Estimates for ideal, clean interfaces

Within ML-r²SCAN+rVV10, a film of C2/m NbSb2 (001) on P63/mmc AuSn (10-10) is found to have a work of separation of 1.85 J/m².
a film of Fd-3m YPt2 (110) on I4/mmm VNi3 (101) was studied in ML-r²SCAN+rVV10, where its work of separation equals 4.67 J/m².
a film of I4/mcm Co2B (101) on P4/nmm InBi (001) was studied in ML-r²SCAN+rVV10, where its work of separation equals 1.9 J/m².
Within ML-r²SCAN+rVV10, a film of Fd-3m Fe3O4 (100) on Pn-3m Cu2O (110) (remark: this method failed a lab check: work of separation) is found to have a work of separation of 1.46 J/m².
a film of R-3m Y2C (10-14) on Pna21 MgSiN2 (010) was studied in ML-r²SCAN+rVV10 (remark: this method failed a lab check: work of separation), where its work of separation equals 2.88 J/m².
a film of P63/m Ti3Se4 (10-10) on P63/mmc MnSb (10-10) was studied in ML-r²SCAN+rVV10, where its work of separation equals 1.12 J/m².
Within ML-r²SCAN+rVV10, a film of Fm-3m Au (111) on Pnma ThS2 (001) (remark: this method failed a lab check: work of separation) is found to have a work of separation of 1.02 J/m².
Within ML-r²SCAN+rVV10, Pna21 CdP2(100) on F-43m TmNiSb(110) is found to have a work of separation of 1.36 J/m².
Within ML-r²SCAN+rVV10, a film of P-6m2 MoC (10-10) on I41md NbAs (001) is found to have a work of separation of 5.15 J/m².
a film of P-3m1 Ag2BaS2 (0001) on P3121 Se (10-10) was studied in ML-r²SCAN+rVV10, where its work of separation equals 0.49 J/m².
Within ML-r²SCAN+rVV10, Ag(001) on Ta-ended TaB2(0001) (aluminium diboride structure) (remark: this method has passed no lab check, and failed one on pairs that react) is found to have a work of separation of 3.21 J/m².
Within ML-r²SCAN+rVV10, P63/mmc Ru2B3(10-10) on Pm-3m Ti3InN(110) is found to have a work of separation of 5.52 J/m².
a film of Pnma Ir2Si (100) on P4/nmm SnO (001) was studied in ML-r²SCAN+rVV10 (remark: this method failed a lab check: work of separation), where its work of separation equals 2.08 J/m².
a film of Fm-3m Ir (111) on R-3m RbDyO2 (0001) was studied in ML-r²SCAN+rVV10 (remark: this method failed a lab check: work of separation), where its work of separation equals 0.5 J/m².
a film of P63/mmc Zr3Al3C5 (0001) on R-3m NaYS2 (0001) was studied in ML-r²SCAN+rVV10 (remark: this method failed a lab check: work of separation), where its work of separation equals 0.49 J/m².
Within ML-r²SCAN+rVV10, a film of C2/m TaSb2 (10-1) on I4/mcm Mo5Ge3 (101) is found to have a work of separation of 2.13 J/m².
Within ML-r²SCAN+rVV10, a film of Pnma PtSi (100) on P63/mmc Ti2InN (10-10) is found to have a work of separation of 2.07 J/m².
Within ML-r²SCAN+rVV10, Pm-3m Sc3InN(110) on P63/mmc V2GaC(0001) is found to have a work of separation of 2.45 J/m².
Within ML-r²SCAN+rVV10, a film of Im-3m Ta (110) on R-3c LaCuO3 (01-12) is found to have a work of separation of 7.68 J/m².
Within ML-r²SCAN+rVV10, Pm-3m BaMoO3(100) on P63/mmc Ru2B3(10-12) is found to have a work of separation of 2.53 J/m².
CoAl(110) on C-ended Ti3AlC(001) (antiperovskite structure) was studied in ML-r²SCAN+rVV10 (remark: this method has passed no lab check, and failed one on pairs that react), where its work of separation equals 3.43 J/m².
Within ML-r²SCAN+rVV10, Imma Zn2SnO4(010) [spinel (110)] on F-43m InAs(110) is found to have a work of separation of 1.54 J/m².
Within ML-r²SCAN+rVV10, a film of Fm-3m Pd (100) on Fd-3m YPt2 (111) is found to have a work of separation of 4.27 J/m².
a film of I-42d SiO2 (001) on P-3m1 Li2CeP2 (0001) was studied in ML-r²SCAN+rVV10, where its work of separation equals 1.81 J/m².